1. MoSc on an a-ZrO2 substrate: ML-r2SCAN meta-GGA (remark: a learned potential made the glass) work of adhesion Wad for rigid separation 4.4 J m-2
2. crystalline W3Au on an a-Al2O3 substrate, interfacial oxygen 2 nm⁻²: ML-r2SCAN meta-GGA (remark: a learned potential made the glass) work of adhesion Wad for rigid separation 2.2 J m-2